Estimates for ideal, clean interfaces

Within ML-r²SCAN+rVV10, P63/mmc Tm(0001) on Pm-3m LaB6(111) is found to have a work of separation of 2.86 J/m².
Within ML-r²SCAN+rVV10, the Sr2Si(001)/KBrO3(11-20) interface is found to have a work of separation of 1.11 J/m².
Within ML-r²SCAN+rVV10, the LaMg(110)/PrHg(110) interface is found to have a work of separation of 1.89 J/m².
the YB4(001)/PaN(100) interface was studied in ML-r²SCAN+rVV10, where its work of separation equals 3.97 J/m².